Surrogate-model predictions

[estimated hybrid DFT (HSE06)] ZnTe (F-43m), interstitial S diffusion, zinc-blende, +2 charge state: migration barrier = 0.8 eV
[ML-estimated DFT (r2SCAN)] GaAs (F-43m), interstitial Mn diffusion, zinc-blende, neutral: migration barrier = 0.42 eV
[estimated DFT (r2SCAN)] Ge (Fd-3m), V_Ge-mediated Ni_Ge diffusion, diamond-cubic, +1 charge state: migration barrier = 0.83 eV
[surrogate DFT (r2SCAN)] SiC (F-43m), As migration by the interstitial mechanism, 3C, charge 0: migration barrier = 1.73 eV
[ML-DFT (r2SCAN)] GeO₂ (P4₂/mnm), interstitial C diffusion, rutile, +4 charge state: migration barrier = 1.48 eV
[surrogate DFT (r2SCAN)] SiGe (F-43m), interstitial Fe diffusion, ordered zinc-blende, +2 charge state: migration barrier = 0.68 eV
[ML-estimated DFT (r2SCAN)] YOF (R-3m), V_Y-mediated Hf_Y diffusion, rhombohedral, -2 charge state: migration barrier = 3.34 eV
[ML-predicted hybrid DFT (HSE06)] La2O3 (P-3m1), Te migration by the vacancy mechanism, hexagonal, on O's site, paired with a vacancy of O, charge -2: migration barrier = 3.25 eV
[estimated DFT (r2SCAN)] Al₂O₃ (R-3c), V_Al-mediated Re_Al diffusion, corundum, +1 charge state: migration barrier = 3.25 eV
[ML-hybrid DFT (HSE06)] Sc₂O₃ (Ia-3), interstitial Y diffusion, bixbyite, +3 charge state: migration barrier = 2.12 eV
[ML-predicted hybrid DFT (HSE06)] ZrO₂ (P2₁/c), V_O-mediated As_O diffusion, monoclinic, -1 charge state: migration barrier = 3.17 eV
[ML-DFT (r2SCAN)] Y₂O₃ (Ia-3), interstitial Cl diffusion, bixbyite, +1 charge state: migration barrier = 1.51 eV
[estimated DFT (r2SCAN)] AlAs (F-43m), interstitial Mo diffusion, zinc-blende, +4 charge state: migration barrier = 1.78 eV
[ML-estimated DFT (r2SCAN)] AlN (P6₃mc), interstitial Co diffusion, wurtzite, +3 charge state: migration barrier = 2.83 eV
[ML-estimated DFT (r2SCAN)] TaN (P-6m2), V_N-mediated Cu_N diffusion, WC-type: migration barrier = 4.19 eV
[ML-estimated DFT (r2SCAN)] BAs (F-43m), interstitial Te diffusion, zinc-blende, -2 charge state: migration barrier = 1.69 eV
[ML-estimated DFT (r2SCAN)] ZnS (F-43m), interstitial Ti diffusion, zinc-blende, neutral: migration barrier = 1.19 eV